These calculated values have been blurred a little, so none is exact

crystal	space group	system	theory	remark	result
4H-silicon carbide	P6<sub>3</sub>mc	Cl-B pair (Cl<sub>C</sub>–B<sub>C</sub>)	approximate HSE06	-	binding energy (positive if they attract) (B_C(-1) + Cl_C(+3) → B_C–Cl_C(+2)) 1.52 eV
gallium phosphide	-	Zn-Te pair (Zn<sub>Ga</sub>–Te<sub>P</sub>)	approximate HSE06	-	binding energy (positive if they attract) (between neutral defects) 3.18 eV
A-lanthanum oxide	-	O-Ge pair (O<sub>i</sub>–Ge<sub>La</sub>)	approximate HSE06	the host may rearrange around O_i(+2)	binding energy (positive if they attract) (Ge_La(+1) + O_i(+2) → Ge_La–O_i(+3)) 0.03 eV
IGZO	P2/m	F-Al pair (F<sub>i</sub>–Al<sub>Ga</sub>), alloy in an ordered configuration	approximate HSE06	Al_Ga–F_i can rearrange into a lower defect; F_i can rearrange into a lower defect	binding energy (positive if they attract) (Al_Ga(0) + F_i(0) → Al_Ga–F_i(0)) -0.45 eV
β-silicon nitride	-	Hf-C pair (Hf<sub>Si</sub>–C<sub>N</sub>)	approximate HSE06	-	binding energy (positive if they attract) (Fermi level at mid-gap) -0.15 eV
HZO	Pc	oxygen divacancy (v<sub>O</sub>–v<sub>O</sub>), alloy in an ordered configuration	approximate HSE06	-	binding energy (positive if they attract) (v_O(-2) + v_O(-2) → v_O–v_O(-4)) 0.35 eV
ferroelectric orthorhombic hafnium oxide	-	Ti-F pair (Ti<sub>Hf</sub>–F<sub>O</sub>)	approximate HSE06	-	binding energy (positive if they attract) (F_O(+1) + Ti_Hf(0) → F_O–Ti_Hf(+1)) -0.07 eV
monoclinic ZrO2	P21/c	Ca on Zr's site next to N on O's site	approximate HSE06	the host may rearrange around Ca_Zr(0); the host may rearrange around N_O(+3)	binding energy (positive if they attract) (Ca_Zr(0) + N_O(+3) → Ca_Zr–N_O(+3)) 2.98 eV